Approximate values from a learned model for known or invented materials (not simulated directly).

Q: What does ML-r2SCAN+rVV10 give for bilayer Te3ReS8 (remark: this method failed a lab check)?
A: The work of adhesion is 0.288 J/m2.

Q: What does an ML model of the study of adsorption in HSE06 (starting from r2SCAN's structures) give for the (010) surface of BaYCoB4IrOs2 (Cccm)?
A: The HSE06-calculated sulfur adsorption energy ΔE_S is -2.05 eV.

Q: What does ML-DFT (r2SCAN) give for a (121) slab of Zn$_{2}$GeS$_{4}$ (Pnma, #62)?
A: The VBM depth below vacuum is 6.37 eV.

Q: What does ML-r2SCAN+rVV10 give for a (100) slab of Ag$_{3}$AlTe$_{3}$ (P2$_{1}$/c, #14)?
A: The surface energy γ is 0.29 J/m2.

Q: What does ML-DFT (r2SCAN) give for NdY$_{3}$S$_{6}$ (P2$_{1}$/m, #11)?
A: The static dielectric constant κ is 15.3.

Q: What does ML-r2SCAN+rVV10 give for bilayer TaNi2Br2 (remark: this method failed a lab check)?
A: The work of adhesion is 0.295 J/m2.

Task: estimate the ML-DFT (r2SCAN) result for a (11$\bar{2}$0) slab of YNb$_{3}$C$_{3}$ (R3m, #160).
Answer: workfunction 3.34 eV

Q: What does ML-r2SCAN+rVV10 give for the interface between Cd (0001) and C49-structured TiSi$_{2}$ (010) (remark: this method failed a lab check)?
A: The interfacial work of separation is 1.38 J/m2.

Q: What does ML-r2SCAN+rVV10 with HSE06 band edges give for CaSe$_{2}$ (112) [I4/mcm] with a cubic NaBr (100) overlayer?
A: The valence band discontinuity ΔE$_{v}$ (positive if higher in NaBr) is -3.13 eV.

Task: estimate the ML-r2SCAN+rVV10 with HSE06 band edges result for monoclinic XeF$_{4}$ (10$\bar{2}$) with a cubic GaAs (110) overlayer.
Answer: valence band discontinuity ΔE$_{v}$ (positive if higher in GaAs) 2.12 eV

Task: estimate the ML-DFT (r2SCAN) result for a (100) slab of OTiNi$_{4}$ (F$\bar{4}$3m, #216).
Answer: workfunction 4.73 eV

Q: What does ML-HSE06 on a learned potential's paths give for Na migration by the vacancy mechanism in NaInTeS (I-42d) (charge: 1, path: the easiest)?
A: The activation barrier for hopping is 0.35 eV.

Task: estimate the ML-DFT (r2SCAN) result for Ca$_{3}$Sc$_{6}$GaCuNi$_{5}$ (R$\bar{3}$m, #166).
Answer: plasma frequency 2.69 eV

Task: estimate the ML-r2SCAN+rVV10 result for P63/mmc NiSb(0001) on P42/mnm IrO2(101) (remark: this method failed a lab check).
Answer: interfacial work of separation 3.00 J/m2

Task: estimate the ML-r2SCAN with HSE06 band edges result for H at an interstitial site in Cd$_{3}$GaAlSe$_{6}$ (R3, #146) (growth conditions most conducive to defect formation) (remark: further charges may be stable).
Answer: formation energy for E$_{F}$ in the middle of the band gap 1.31 eV

Task: estimate the ML-r2SCAN+rVV10 result for the Cu$_{2}$I(OH)$_{3}$ bilayer (remark: this method failed a lab check).
Answer: work of adhesion 0.606 J/m2

Q: What does ML-r2SCAN+rVV10 with HSE06 band edges give for hexagonal YGa$_{2}$ (11$\bar{2}$0) on rhombohedral LaAlO$_{3}$ (10$\bar{1}$4) (remark: this method failed a lab check)?
A: The E$_{c}$ − E$_{F}$ at the interface is 1.20 eV.

Q: What does ML-DFT (r2SCAN) give for PdFeNi$_{14}$ (P4/mmm, #123)?
A: The plasma frequency is 5.90 eV.

Q: What does ML-DFT (r2SCAN) give for ordered AgGe$_{0.5}$Si$_{0.5}$Se$_{2}$ (Pmn2$_{1}$, #31)?
A: The K$_{0}$ is 41.9 GPa.

Q: What does ML-r2SCAN+rVV10 give for a-Te-Se-Zr (5 at.% Se and 3 at.% Zr, balance Te) (remark: a learned potential made the glass)?
A: The mass density (ρ) is 5.67 g/cc.

Task: estimate the ML model of the study of adsorption in HSE06 (starting from r2SCAN's structures) result for the (010) surface of Hf4TaP2 (Cmcm).
Answer: HSE06-calculated hydrogen adsorption energy ΔE_H -1.32 eV

Q: What does ML-r2SCAN+rVV10 give for amorphous niobium silicon tantalum oxide (Nb$_{0.51}$Si$_{0.41}$Ta$_{0.08}$O$_{2.295}$) (remark: a learned potential made the glass)?
A: The formation energy E$_{f}$ is -2.90 eV/atom.

Task: estimate the ML-r2SCAN+rVV10 result for Ca$_{3}$ScSb$_{3}$ (R3c, #161).
Answer: rigidity modulus 27.7 GPa

Q: What does ML-hybrid DFT (HSE06) give for a (110) slab of Cs$_{2}$Rb$_{4}$Ce$_{3}$U$_{3}$Se$_{18}$ (Fm$\bar{3}$m, #225) (from the bulk band edges)?
A: The VBM depth below vacuum is 5.32 eV.

Task: estimate the ML-DFT (r2SCAN) result for MgMnAs (P4/nmm, #129).
Answer: formation enthalpy -0.54 eV/atom

Task: estimate the ML-DFT (r2SCAN) result for a largely disordered Tc$_{3}$Zr gate electrode on a-Al$_{2}$O$_{3}$ (remark: a learned potential made the glass).
Answer: rigid work of separation 3.34 J/m2

Q: What does ML-r2SCAN+U give for a (110) slab of CaCdGe$_{2}$O$_{6}$ (C2/c, #15)?
A: The VBM depth below vacuum is 7.29 eV.

Task: estimate the ML-DFT (r2SCAN) result for a Mn$_{3}$W gate electrode on a-HfO$_{2}$ (remark: a learned potential made the glass; this method failed a lab check).
Answer: eWF 4.00 eV

Task: estimate the ML-r2SCAN+rVV10 with HSE06 band edges result for Fm-3m ZrN(100) on P213 OsSi(100) (remark: this method failed a lab check).
Answer: E$_{c}$ − E$_{F}$ at the interface 0.74 eV

Q: What does ML-DFT (r2SCAN) give for a Zr$_{2}$Rh contact to diamond (111)?
A: The interface energy per unit area is 2.43 J/m2.

Task: estimate the ML-DFT (r2SCAN) result for a (010) slab of Ba$_{3}$Ge$_{6}$O$_{12}$N$_{2}$ (Cm, #8).
Answer: surface energy γ 1.05 J/m2

Q: What does ML-r2SCAN+rVV10 with HSE06 band edges give for the ZrC (100)–single-layer α-In$_{2}$Se$_{3}$ (octahedral In down) interface (remark: this method failed a lab check)?
A: The E$_{c}$ − E$_{F}$ at the interface is -0.51 eV.